Values estimated by a neural network for real and hypothetical materials (not calculations)

At the ML-r2SCAN and r2SCAN+rVV10 level, Si$_2$TeS$_3$ (P2$_1$/c) shows an electronic part of the relative permittivity (ε$_{el}$) of 4.9.

At the ML-HSE06 level, GaAlP$_2$ (R3m) shows an electronic part of the relative permittivity (ε$_{el}$) of 8.

At the ML-HSE06 level, KAlO$_2$ (R$\bar{3}$m) shows an electronic part of the relative permittivity (ε$_{el}$) of 2.9.

At the ML-HSE06 level, C$_2$H$_8$N$_{10}$O$_4$ (P2$_1$/c) shows an electronic part of the relative permittivity (ε$_{el}$) of 2.7.